Properties predicted by machine learning for possibly hypothetical materials (not first-principles results).

compound	symmetry	system	theory	remark	result
VTiAs	#62	single Ti ↔ V site swap, charge: 0	ML-DFT (r2SCAN)	-	energy cost of swapping two nearby atoms 0.78 eV
Ba₆Ra₃Fe₆H₂Br₄O₁₅	#99	-	ML-hybrid DFT (HSE06)	-	high-frequency dielectric constant ε_∞ 4.27
PdS₂ monolayer contacted by ZrSiS	-	-	ML-r2SCAN+rVV10	-	energy per unit area to separate the interface into unrelaxed slabs 0.29 J/m2
Fd-3m LaRh2(111) on R-3c NdAlO3(0001), fit 4	-	-	ML-r2SCAN+rVV10 with HSE06 band edges	this method failed a lab check; 4f levels left out	Φ_Bn 1.50 eV
Ca₃(PO₄)₂ (201̄)	#15	-	ML-DFT (r2SCAN)	-	IP 6.15 eV
YNi₅–InP(001) interface	-	-	ML-r2SCAN with HSE06 band edges	this method failed a lab check	Φ_Bn 0.18 eV
melt-quenched amorphous Zn₀.₄₉In₀.₂₈Sn₀.₂₃O₁.₃₇	-	-	ML-DFT (r2SCAN)	a learned potential made the glass	low-frequency dielectric constant 14.9
Sc₈P₄S₃	#12	-	ML-DFT (r2SCAN)	-	free-carrier plasma frequency 3.01 eV
CaAg₂Sn₂PdF₁₂	#2	-	ML-DFT (r2SCAN)	-	electron effective mass m* 10.1 m0
trigonal SrMg₂Bi₂(0001)/hexagonal CaAgAs(101̄0) heterointerface	-	-	ML-r2SCAN+rVV10 with HSE06 band edges	-	valence band offset ΔE_v (positive if lower in the substrate) -0.24 eV
I4/mmm NbPd3(001) on R-3c GaBO3(10-14)	-	-	ML-r2SCAN+rVV10 with HSE06 band edges	this method failed a lab check	Φ_Bn 1.79 eV
C₁₈H₃₀O₂	#2	-	ML-r2SCAN+rVV10	-	E_f -0.19 eV per atom